Machine-learning estimates for possibly hypothetical materials (not calculations):

With ML-r2SCAN meta-GGA, we obtain for rhombohedral Ba₂GaMg₃Yb₄ (R3m) an α_s (opaque sample) of 37.8 %.